crystal  method  remark  result
junction between Ga$_{0.0625}$Al$_{0.9375}$P and Al$_{0.9375}$In$_{0.0625}$As grown on GaAs(001)  ML-HSE06 + SOC  this method failed a lab check  valence band offset ΔE$_v$ (positive if lower in In$_{0.0625}$Al$_{0.9375}$As) -0.38 eV
InAs0.625Sb0.375/Al0.3125Ga0.6875As on GaSb(001)  ML-HSE06 + SOC  this method failed a lab check  valence band offset ΔE$_v$ (positive if lower in Al$_{0.3125}$Ga$_{0.6875}$As) 0.24 eV
junction between Ga$_{0.8125}$In$_{0.1875}$As and In$_{0.4375}$Al$_{0.5625}$As$_{0.25}$P$_{0.75}$ grown on GaAs(001)  ML-HSE06 + SOC  this method failed a lab check  valence band offset ΔE$_v$ (positive if lower in In$_{0.4375}$Al$_{0.5625}$As$_{0.25}$P$_{0.75}$) 0.70 eV
junction between Ge$_{0.6875}$Si$_{0.3125}$ and Ge$_{0.03125}$Si$_{0.96875}$ grown on Si$_{0.25}$Ge$_{0.65625}$Sn$_{0.09375}$(110)  ML-HSE06 + SOC  this method failed a lab check  valence band offset ΔE$_v$ (positive if lower in Si$_{0.96875}$Ge$_{0.03125}$) 0.35 eV
In0.1875Ga0.8125Sb/AlAs0.1875Sb0.8125 on GaSb(001)  ML-HSE06 + SOC  this method failed a lab check  valence band offset ΔE$_v$ (positive if lower in AlAs$_{0.1875}$Sb$_{0.8125}$) 0.59 eV
junction between Zn$_{0.625}$Mg$_{0.375}$S$_{0.9375}$Te$_{0.0625}$ and GaP$_{0.4375}$As$_{0.5625}$ grown on GaAs(001)  ML-HSE06 + SOC  this method failed a lab check  valence band offset ΔE$_v$ (positive if lower in GaAs$_{0.5625}$P$_{0.4375}$) -1.22 eV
In0.1875Ga0.8125As0.625P0.375/Sn on GaAs(001)  ML-HSE06 + SOC  this method failed a lab check  valence band offset ΔE$_v$ (positive if lower in Sn) -0.76 eV
CdS0.375Se0.625/In0.375Al0.625As on InP(001)  ML-HSE06 + SOC  this method failed a lab check  valence band offset ΔE$_v$ (positive if lower in In$_{0.375}$Al$_{0.625}$As) -0.70 eV